Properties predicted by machine learning for materials that may not exist (not first-principles results)

ML-r2SCAN+rVV10 gives the V(110)/Nb2O5(110) interface a spacing of 0.99 Å.

ML-r2SCAN+rVV10 predicts that the Sb(0001)/Ni2B(101) interface has a spacing of 1.66 Å.

ML-r2SCAN+rVV10 gives the Pd(111)/SrO-ended SrTiO3(001) interface a spacing of 2.49 Å.

ML-r2SCAN+rVV10 predicts that the AgMg(110)/Ta-ended ε-TaN-type TaN(0001) interface has a spacing of 2.24 Å.